Values estimated by a neural network for materials that may not exist (not first-principles results)

Calculations on gallium vacancy hopping in BaMgGa2 (Amm2) (path: the easiest) with ML-r²SCAN on a learned potential's paths yield a migration barrier of 0.97 eV.
With an ML model of a dielectric-dependent hybrid + spin-orbit coupling, we obtain for the SrTiO3–AgTaO3 heterointerface (substrate: SrTiO3(001)) (remark: this method failed a lab check) a CBO (AgTaO3 relative to SrTiO3) of 0.13 eV.
Calculations on CsRbFe2H8 (P-1) with ML-r²SCAN+U+rVV10 yield a hole effective mass of 21.7 m_e.
With ML-r2SCAN, we obtain for LaCr6Co10As3Rh4 (Pmmm) an αV/3 at room temperature of 11.3 ×10⁻⁶ K⁻¹.